Machine-learning estimates for materials that may not exist

ML-r2SCAN meta-GGA run on NaBe4Ir3O12 (P21/c) finished: rigidity modulus = 92 GPa
an ML model of the study of adsorption in HSE06+D4 (starting from r2SCAN+rVV10's structures) run on LaMgPd2P2 (P-3m1), (0001) surface plane finished: adsorption energy ΔE_S calculated with HSE06+D4 = -1.7 eV
an ML model of a dielectric-dependent hybrid with spin–orbit coupling run on CaHf0.25Ti0.75O3/strontium titanate, (001) orientation, at the in-plane lattice constant of Ba0.5Ca0.5Hf0.75Ge0.25O3 (remark: this method failed a lab check) finished: E_v(CaHf0.25Ti0.75O3) - E_v(SrTiO3) = -0.4 eV
ML-r2SCAN meta-GGA run on La3TaO7 (C2221), at 300 K finished: isotopically pure lattice thermal conductivity = 2.4 W/(m·K)
ML-r2SCAN+rVV10 run on palladium (001)/ditungsten boride (101) (CuAl2 structure) (remark: this method failed a lab check) finished: work of separation = 5.0 J m-2
ML-r2SCAN+rVV10 with HSE06 band edges run on RuC4O4 (Ibam), N on O's site (remark: further charges may be stable) finished: acceptor level (-/0) above E_v = 0.9 eV
ML-r2SCAN meta-GGA run on Ti5CeAg6 (Amm2) finished: formation energy = 0.0 eV per atom
ML-r2SCAN meta-GGA run on Mn6VS4 (Cmcm) finished: plasma energy ħω_p = 1.7 eV
ML-r2SCAN meta-GGA run on La2YAlO6 (Pnma), (210) surface finished: E_surf = 1.2 J m-2
ML-r2SCAN meta-GGA run on Hf3H2Te2 (I41/acd), (001) surface finished: E_vac − E_F = 3.9 eV
ML-r2SCAN+rVV10 run on amorphous Hf19.7La7.6Zr5.2Si2.1O65.4 (remark: a learned potential made the glass) finished: modulus of elasticity in tension = 121 GPa
ML-r2SCAN+rVV10 run on Cs2CuP (Cmcm), temperature: 300 finished: isotopically pure average lattice thermal conductivity at 300 K (r2SCAN, BTE) = 0.8 W/(m·K)
ML-DFT (PBEsol) run on U2Co2Al (P-3m1), (10-12) surface plane finished: E_surf = 1.8 J m-2
ML-RPBE run on La4CoPd (P-6), (0001) surface plane finished: E_ads of CH3 (RPBE) = 0.3 eV
ML-r2SCAN meta-GGA run on Ca2Ti3O8 (C2/m) finished: estimated bandgap energy = 3.2 eV
ML-r2SCAN with HSE06 band edges run on ordered In0.75Ga0.25N (Cm), gallium-site chromium (remark: further charges may be stable) finished: acceptor level (-/0) above E_v = 1.5 eV
ML-r2SCAN meta-GGA run on K3Y(AlO3)2 (Pnma), (110) surface plane finished: VBM depth below vacuum = 3.3 eV
ML-r2SCAN+rVV10 with HSE06 band edges run on orthorhombic copper monotelluride (001)/trigonal SrZn2P2 (10-11) interface (remark: this method failed a lab check) finished: n-type SBH = 1.5 eV
ML-r2SCAN with HSE06's shift run on amorphous Mg18.1Si17.3Y4.8O59.8 (remark: a learned potential made the glass; this method failed a lab check) finished: estimated Tauc band gap = 6.0 eV
ML-r2SCAN and r2SCAN+rVV10 run on Cd2ZnS3 (R-3m) finished: optical dielectric constant = 7.1
ML-r2SCAN and r2SCAN+rVV10 run on Rb4LaCe3S8 (R-3m) finished: total (electronic + ionic) dielectric constant = 11
ML-HSE06 hybrid DFT run on ordered In0.25Ga0.75P (I-42m), (102) surface plane, from the bulk band edges finished: VBM depth below vacuum = 5.7 eV
ML-r2SCAN meta-GGA run on HfCo2SiB (I4mm) finished: room-temperature resistivity = 15 μΩ-cm
ML-r2SCAN meta-GGA run on Ti4Fe3Co (Pmmm), (110) surface plane finished: r²SCAN ΔE_ads(O) = -2.8 eV